# Surrogate-model predictions for possibly hypothetical materials (not first-principles results)

ML-DFT (r2SCAN) gives a (211) slab of BaMg₉Rh₂ intermetallic [I4₁/amd, No. 141] an electron work function of 3.23 eV.
ML-r²SCAN+rVV10 gives GaIrN glass (atomic ratio Ga:Ir:N = 37:30:33, ρ = 3.029 g/cm³) (remark: a learned potential made the glass) a formation energy per atom of -0.08 eV atom⁻¹.
ML-DFT (r2SCAN) gives calcium iridium zinc germanide (Ca₂IrZn₃Ge₄) [P4̄m2, No. 115] an incompressibility of 81 GPa.
ML-DFT (r2SCAN) gives potassium magnesium fluoride (KMgF₃) [Pnma, No. 62] an effective mass of holes of 9.4 m_e.
ML-hybrid DFT (HSE06) gives a (101̄0)-oriented Cl₃O₁₂Sc surface [P6₃/m, No. 176] (from the bulk band edges) a valence band maximum below the vacuum level of 10.71 eV.
ML-r²SCAN+rVV10 with HSE06 band edges gives a cubic GaAs (110)/cubic K₃AuO (100) heterostructure an Ev(GaAs) - Ev(K₃AuO) of -0.30 eV.
ML-DFT (r2SCAN) predicts that barium cobalt oxide (BaCoO₃) [C2/m, No. 12] (remark: without LO-TO splitting) has a highest Γ-point phonon frequency of 681 cm^-1.
ML-DFT (r2SCAN) gives a-SiO₂/a-HfO₂ (Pa oxide layer, 3.6×10¹⁴ cations cm⁻²) (remark: a learned potential made the glass; this method failed a lab check; the HfO2 is largely crystalline) a Vt shift of -0.213 V.
ML-r²SCAN+U gives Ni and V on each other's sites in nickel vanadium selenide (Ni₃V₂Se₈) [Cmce, No. 64] (charge: 0) a formation energy of a close antisite pair of 1.49 eV.
ML-r²SCAN+rVV10 predicts that Fm-3m Ag(100) on Ia-3 Lu2O3(100) (remark: this method failed a lab check) has a work of separation of 1.06 J/m2.
ML-DFT (r2SCAN) gives Ge and Rh on each other's sites in yttrium rhodium germanide (Y₃Rh₄Ge₄) [P6̄2m, No. 189] (charge: 0) a formation energy of a close antisite pair of 1.54 eV.
ML-r²SCAN+D3 predicts that GeAsS glass (atomic ratio Ge:As:S = 19:25:56) (remark: a learned potential made the glass) has a formation energy per atom of -0.16 eV atom⁻¹.